A fitted model's guesses for materials that may not exist (not first-principles results)

Crystal & Symmetry & Case & Functional & Remark & Result \\
\hline
YMgSb4 & P4/mmm & - & ML-DFT (r2SCAN) & - & width of the hyperbolic frequency range 0.028 eV \\
La$_2$Pt$_2$In & P4/mbm, #127 & - & ML-DFT (r2SCAN) & - & elastic modulus c$_{13}$ 73 GPa \\
Ho4Mn3RuSi4 & P-4m2 & - & ML-DFT (r2SCAN) & - & mean imaginary dielectric constant ε₂ due to interband transitions at wavelengths of 800 to 2500 nm 26.5 \\
Pd$_5$Mn & C2/m, #12 & - & ML-DFT (r2SCAN) & - & magnetization M 0.248 μB/atom \\
Sr$_7$LaZn$_4$Ag$_{12}$ & R-3m, #166 & - & ML-DFT (r2SCAN) & - & density of states at the Fermi energy 0.595 per eV per atom \\
Hg$_{0.6875}$Cd$_{0.3125}$Te/Zn$_{0.125}$Mg$_{0.875}$Te heterostructure on a (001) Zn$_{0.0625}$Mg$_{0.9375}$Te substrate & - & - & ML-HSE06 + SOC & - & estimated band gap E$_g$ of Zn$_{0.125}$Mg$_{0.875}$Te 2.76 eV \\
KAmCl$_4$ & C2/c, #15 & - & ML-r2SCAN+U shifted to the HSE06 gap & - & photon energy at which the direct absorption coefficient reaches 1 μm⁻¹ 2.89 eV \\
CsH & Fm-3m, #225 & - & ML-DFT (r2SCAN) & - & maximum polar-mode LO frequency ω$_{LO}$ 698 cm^-1 \\
Tb3CuSnTe7 & P63 & - & ML-DFT (r2SCAN) & - & vibrational Helmholtz free energy at 1000 K -529 meV per atom \\
ThGeC$_6$ & P6$_3$mc, #186 & - & ML-DFT (r2SCAN) & - & R (below E$_g$) 0.151 \\
Mg3O5Cl & P-1 & - & ML-r2SCAN+U & - & elastic modulus c$_{33}$ 154 GPa \\
SrRh$_2$P$_2$ & P2$_1$/c, #14 & - & ML-DFT (r2SCAN) & - & volume per atom 18.5 Å³ per atom \\
Ta7Sn11Pt8 & Pnnm & - & ML-DFT (r2SCAN) & - & Im ε$_{inter}$ at ħω = 5 eV 11.8 \\
RbNaLaBr$_5$ & C2/c, #15 & - & ML-r2SCAN+rVV10 shifted to the HSE06 gap & - & refractive index for 589 nm light polarised parallel to the c-axis 1.71 \\
glassy Hf$_{0.62}$Sn$_{0.26}$Sc$_{0.12}$O$_{1.94}$ & - & - & ML-r2SCAN with HSE06's shift & a learned potential made the glass; this method failed a lab check & n at 633 nm 2.071 \\
Ni$_4$V$_2$O$_9$ & P-3c1, #165 & for T = 300 K & ML-DFT (r2SCAN) & - & ω at 50% κ$_{ph}$ accumulation 72.8 cm^-1 \\
Na$_3$Pb$_2$PaS$_6$ & C2/m, #12 & - & ML-r2SCAN + SOC & - & r2SCAN+SOC band gap 1.51 eV \\
Nb5Fe6Sn8C3 & P-31m & - & ML-DFT (r2SCAN) & - & Re(ε) at 633 nm 3.5 \\
ZnIn2Te6SeS2 & P-42m & - & ML-r2SCAN+rVV10 and r2SCAN & - & electron polaron effective mass 0.271 m_0 \\
BaPtGe$_3$ & I4mm, #107 & - & ML-DFT (r2SCAN) & - & vibrational Helmholtz free energy at 50 K 23.0 meV per atom \\
Ba2ZnGa3 & Fmmm & - & ML-DFT (r2SCAN) & - & Im ε$_{inter}$ at ħω = 2 eV 7.1 \\
La3Sc2N6 & P3m1 & - & ML-DFT (r2SCAN) & - & resistivity × MFP along the best axis 28.2 ×10⁻¹⁶ Ω m² \\
glassy Se$_{0.58}$Ge$_{0.25}$Sb$_{0.1}$As$_{0.07}$ & - & - & ML-r2SCAN+rVV10 & a learned potential made the glass & avg. bond length 2.458 Å \\
Sc3Cu5Ag10S18 & C2/m & - & ML-DFT (r2SCAN) & - & C$_{abs}$/V of a small sphere in water (400–700 nm) 17.0 μm²/μm³ \\
Sr4Hf3Mg2Bi3 & Pma2 & - & ML-r2SCAN+rVV10 & - & unscreened Drude plasma energy 1.86 eV \\
Ba$_{16}$BeZnSn$_{14}$O$_{32}$ & P1, #1 & - & ML-r2SCAN shifted to the HSE06 gap & - & photon energy at which the direct absorption coefficient reaches 10 μm⁻¹ 2.76 eV \\
RhAlZn & Ima2, #46 & - & ML-DFT (r2SCAN) & - & lowest principal unscreened plasma frequency 3.03 eV \\
F-43m GaSb(110) on R-3m CdCN2(11-20) & - & - & ML-r2SCAN+rVV10 with HSE06 band edges & - & ΔE$_c$ (GaSb relative to CdCN$_2$) -1.28 eV \\
ordered BaSe$_{0.75}$S$_{0.25}$ & I4/mmm, #139 & - & ML-hybrid DFT (HSE06) & - & estimated lowest direct energy gap with spin–orbit effects 2.76 eV \\
ErPSe$_3$O & P-1, #2 & - & ML-r2SCAN+rVV10 and r2SCAN & - & Fröhlich α (holes) 1.73 \\
Ag$_4$TeO$_5$ & Pm, #6 & - & ML-r2SCAN+rVV10 & - & density of states at the Fermi energy 0.064 per eV per atom \\
Ga$_2$InS & Pmma, #51 & - & ML-DFT (r2SCAN) & - & universal anisotropy factor A$_U$ 1.98 \\